Properties predicted by machine learning for possibly hypothetical materials

## Sb(011̄2) contact to 1L MoS₂
ML-r2SCAN+rVV10 results
Wad (unrelaxed): 0.4 J m-2